Estimates, from a fitted model

For each compound: ML-estimated melting temperature T_m [K]; ML-estimated Debye temperature Θ_D [K]
Sm5Cd2: 1158 174
Ga2BeTe4: 1190 231
Nd2MgIrO6: 1934 410
InCl3 [C2/m]: 680 165
LaSc: 1299 201
Rb0.19Tl0.81F: 654 134
CaPCl5: 531 197
Si3Tl5: 574 127
Cs3SbBr6: 799 110
MnIn2GeS6: 1207 241
Sr3Si4Ge16: 897 315
SrBrCl: 1027 213
Ce2Ta10Nb5: 2171 208
CaCl5HgK: 702 157
Na8ZrO6: 1468 496
CuBi2: 628 151
SrAs2: 1307 243
Mn2P2Se7 [C2/m]: 1014 188
YAs2: 1601 312
AgSmSe2: 1438 209
LiTeCN: 583 168
AgSb(ClSe3)2: 628 159
NdBr7O4: 518 148
K2CaPtBr6: 851 148
Te3P2: 642 176
ZrSn3: 1323 262
Fe3Au5: 1304 216
As3Pt2: 1185 269
RuCrGe: 1583 383
GeC: 2030 741
Cu0.2Ag0.8I: 726 111
TiCl: 1198 301